Estimates, from a fitted model

Columns: ML-estimated elastic constant c11 [GPa]; ML-estimated thermal conductivity [W/(m K)]; ML-estimated highest Γ-point phonon frequency [cm⁻¹]
K2PdBr6: 22.2, 0.78, 258
Ir0.08Sn0.92O2: 282, 38, 801
Mn0.6Co0.4: 190, 13, 310
ZrTiV: 132, 14, 274
Ni2O: 244, 24, 471
Cs3NaCr2O8: 52, 1.3, 931
B5.87Ce0.04Pr0.96: 468, 67, 1246
W0.85Sn0.15Se2: 152, 6.5, 317
Ti0.57Mo0.43 (No. 229): 253, 23, 292
CeZnPt4: 243, 12, 247
LaNaCr2O8: 113, 2.5, 936
KCl0.5Br0.5O3: 36.9, 1.0, 966
K2SeI6: 19.2, 0.50, 191
LiHgI3: 24.7, 0.37, 291
LiScCo4Si2O10: 197, 2.9, 1008
PO2F: 33.0, 3.3, 1305
Tb2Pd2O7: 329, 4.9, 654
MoC: 618, 130, 591
K2MoF6 (No. 94): 44.8, 2.1, 614
V3S4N4O6: 50, 3.4, 1377
Y2Mg3Ti2S10: 103, 1.3, 410
Zn5.22Te1.78Mo3: 143, 4.4, 279
Ti0.7Ni1.3: 257, 12, 345
Cd2Ge: 90, 12, 144
Na0.2K0.8F: 69, 3.6, 252
LuNi2Br2N: 125, 5.4, 662
CeV2: 96, 10, 285
Co0.1Pt0.9: 346, 47, 195
MgCoFe2: 158, 23, 323
Al2Ba4S6Se: 67, 0.8, 477
NaTaReO5: 259, 3.2, 887
YCo2B2C: 307, 25, 1079